Properties predicted by machine learning for possibly hypothetical materials:

InAs0.1875P0.8125/Hg0.125Cd0.875S on GaSb(001) by ML-HSE06+SOC (remark: this method failed a lab check) → conduction band lineup (Hg<sub>0.125</sub>Cd<sub>0.875</sub>S measured from InAs<sub>0.1875</sub>P<sub>0.8125</sub>) -0.08 eV
Pt<sub>2</sub>Sn<sub>3</sub> deposited on AlN(10-10) by ML-r²SCAN → specific interfacial energy 2.09 J/m^2
AgMg<sub>2</sub>InSe<sub>4</sub> in I-42m, #121, antisite Mg on the Ag sublattice by ML-HSE06 (remark: further charges may be stable) → (+/0) defect level above the top of the valence band 2.17 eV
WGe<sub>2</sub> deposited on β-Ga<sub>2</sub>O<sub>3</sub>(010) by ML-r²SCAN → specific interfacial energy 1.80 J/m^2
RbWSbO<sub>6</sub> in P4<sub>1</sub>22, #91 by ML-HSE06 → ε<sub>s</sub> 17.0
CaFeSi2O6 in C2/c, Si and Ca on each other's sites, charge: 0 by ML-r²SCAN → ΔE for site exchange of a nearby atom pair 4.63 eV
Ce<sub>3</sub>Mg<sub>4</sub>Zn<sub>3</sub>Au<sub>2</sub> in R-3m, #166, (01-15) surface plane by ML-r²SCAN → surface energy 1.02 J/m^2
NaBa<sub>4</sub>Ga<sub>10</sub>O<sub>18</sub>ClF<sub>2</sub> in P2<sub>1</sub>/c, #14 by ML-r²SCAN → ion-clamped dielectric constant (r²SCAN) 3.10